RhTe2/Si(111), with Al segregation; ML-r²SCAN; interface energy per unit area 0.2 J/m2
Sc2Pt on SiGe(110); ML-r²SCAN; interface energy per unit area -0.1 J/m2
LaS/Ga2AsP(001); ML-r²SCAN; interface energy per unit area 0.4 J/m2
In/c-BN(110); ML-r²SCAN; interface energy per unit area 3.3 J/m2